Estimates from a network trained on simulations for materials that may not exist (not simulated directly).

Y4O7Re5 [#1] / ML-r2SCAN+U and HSE06 / below-bandgap Fresnel reflectance: 0.257
CaIn2Si2 [#63] / ML-DFT-r2SCAN / bulk resistivity × electron mean free path: 24.0 ×10⁻¹⁶ Ω m²
ScVO4 [#141], tin atom occupying a vanadium lattice site / ML-r2SCAN, against HSE06's band edges / min(ET − EV, EC − ET) for the deepest defect level: 1.28 eV
Ce5BN3 [#166] / ML-DFT-r2SCAN / magnetic moment per atom: 0.121 μ_B/atom
MgRhPdSb [P4/nmm] / ML-DFT-r2SCAN / ratio of absorption cross-section to particle volume for a small sphere suspended in water at wavelengths of 400 to 700 nm: 19.3 μm²/μm³
AuSn(10-10) [P63/mmc] deposited on GdNbO4(010) [C2/c] / ML-r2SCAN+rVV10 / interface dipole Δ: 0.28 eV
Co3NiSn12 [#148] / ML-DFT-r2SCAN / Fermi-level spin polarization: 7 %
BaLi3Ca2Te6Rh4 [#166] / ML-r2SCAN+rVV10 / cohesive energy with SOC: 3.98 eV atom⁻¹
SnSeO [#12] / ML-r2SCAN+rVV10 / phonon cutoff frequency: 627 cm-1
Y2W2O7 [#88], 300 K / ML-DFT-r2SCAN / Λ_median of heat-carrying phonons: 27.7 nm
Ca4HfN4 [#23], erbium atom occupying a hafnium lattice site / ML-DFT-HSE06 (remark: further charges may be stable; 4f levels left out) / Ec − ε(0/-1): 1.76 eV
HfRh3Mn2 [#191] / ML-DFT-r2SCAN / reflectivity at 650 nm: 60.6 %